Learned estimates of DFT results for real and hypothetical materials (not calculations):

ThRhBi (F$\bar{4}$3m)
functional: ML-DFT (r2SCAN)
hole effective mass: 0.36 m_e